Surrogate-model predictions

1. β-Ga2O3, substitutional Mo impurity at the Ga site neighboring a substitutional Ti impurity at the Ga site: ML-HSE binding energy (positive if they attract) (between neutral defects) 0.05 eV
2. α-quartz SiO2 (space group P3_221), substitutional As impurity at the Si site neighboring C in an interstitial position: estimated HSE binding energy (positive if they attract) (As_Si(-1) + C_i(0) → As_Si–C_i(-1)) 2.03 eV
3. 3C-SiC, substitutional N impurity at the C site neighboring Cu in an interstitial position: surrogate HSE binding energy (positive if they attract) (N_C(+1) + Cu_i(+1) → N_C–Cu_i(+2)) -0.47 eV
4. monoclinic HfO2 (space group P2_1/c), substitutional La impurity at the Hf site neighboring Co in an interstitial position: ML-HSE binding energy (positive if they attract) (La_Hf(-1) + Co_i(0) → La_Hf–Co_i(-1)) 0.33 eV
5. monoclinic ZrO2 (space group P21/c), N on O's site next to interstitial O: ML-HSE binding energy (positive if they attract) (N_O(-1) + O_i(-2) → N_O–O_i(-3)) -0.28 eV
6. α-GaN, substitutional Li impurity at the Ga site neighboring Ni in an interstitial position: ML-estimated HSE binding energy (positive if they attract) (between neutral defects) 4.27 eV
7. diamond cubic Si, Be in an interstitial position neighboring Co in an interstitial position: surrogate HSE binding energy (positive if they attract) (between neutral defects) 0.59 eV
8. Ge-I, N at a substitutional site neighboring Ti at a substitutional site: ML-estimated HSE binding energy (positive if they attract) (Fermi level at the conduction band's bottom) 1.01 eV
9. alpha-Al2O3 (space group R-3c), substitutional Hf impurity at the Al site neighboring a substitutional Li impurity at the Al site: ML-estimated HSE binding energy (positive if they attract) (between neutral defects) 6.54 eV
10. wurtzite ZnO (space group P6_3mc), substitutional As impurity at the Zn site neighboring a substitutional La impurity at the Zn site: surrogate HSE binding energy (positive if they attract) (between neutral defects) -0.04 eV
11. h-BN (space group P63/mmc), C on N's site next to Y on B's site: estimated HSE binding energy (positive if they attract) (C_N(+1) + Y_B(+1) + h⁺ → C_N–Y_B(+3)) 1.28 eV
12. HfZrO4 (space group Pc), substitutional Lu impurity at the Zr site neighboring a missing Hf atom, alloy with ordered site occupancy: surrogate HSE binding energy (positive if they attract) (Fermi level at mid-gap) -0.44 eV
13. w-AlN, substitutional B impurity at the Al site neighboring a substitutional Mn impurity at the Al site: surrogate HSE binding energy (positive if they attract) (between neutral defects) 0.26 eV
14. zinc-blende ZnSe (space group F-43m), W on Zn's site next to interstitial H: ML-estimated HSE binding energy (positive if they attract) (W_Zn(+2) + H_i(+1) → W_Zn–H_i(+3)) -0.68 eV
15. bixbyite In2O3 (space group Ia-3), Cl on O's site next to Sn on In's site: surrogate HSE binding energy (positive if they attract) (Cl_O(+1) + Sn_In(+1) → Cl_O–Sn_In(+2)) -0.67 eV
16. hexagonal La2O3, substitutional P impurity at the O site neighboring a substitutional Sr impurity at the La site: ML-predicted HSE binding energy (positive if they attract) (between neutral defects) 2.58 eV